Surrogate-model predictions

surrogate r2SCAN gives diffusion of Ni-site Sb via Ni vacancies in orthorhombic nickel monosilicide (space group Pnma, orthorhombic) a migration barrier of 2.45 eV.